Estimated by a model fitted to DFT

ML-predicted r²SCAN+rVV10 gives a film of orthorhombic Cr₃C₂(101) on NaCl-type PaN(100) a work of separation W_sep of 3.35 J/m2.